Approximate values from a learned model for materials that may not exist (not calculations)

When Mg23HgN16 (P1) (at 300 K) is calculated with ML-r2SCAN meta-GGA, the isotopically pure lattice thermal conductivity is 4.9 W/(m K).
We ran ML-r2SCAN+rVV10 on Ca6Mg3Te3AsN3 (I4/mmm) (temperature: 300) and found that its mean lattice thermal conductivity with one isotope of each element at 300 K by the Boltzmann equation in r2SCAN is 4.2 W/(m K).
When MnInGeSe4 (I-4) is calculated with ML-r2SCAN+rVV10, the mean lattice thermal conductivity with one isotope of each element at 300 K by the Boltzmann equation in r2SCAN is 2.30 W/(m K).
We ran ML-r2SCAN meta-GGA on Zn4MoO7 (R3) (T/K = 300) and found that its isotopically pure lattice thermal conductivity is 2.07 W/(m K).
We ran ML-r2SCAN+U on AgCoO2 (C2/c) (T/K = 300) and found that its isotopically pure lattice thermal conductivity is 31.9 W/(m K).
When Li2Cu5Ag5P4S16 (Pnc2) (at 300 K) is calculated with ML-r2SCAN meta-GGA, the isotopically pure lattice thermal conductivity is 0.58 W/(m K).
When Rb2AgNbTe4 (C2/m) is calculated with ML-r2SCAN+rVV10, the mean lattice thermal conductivity with one isotope of each element at 300 K by the Boltzmann equation in r2SCAN is 0.40 W/(m K).
We ran ML-r2SCAN meta-GGA on AuGaSe2 (P63/mmc) (at 300 K) and found that its isotopically pure lattice thermal conductivity is 5.1 W/(m K).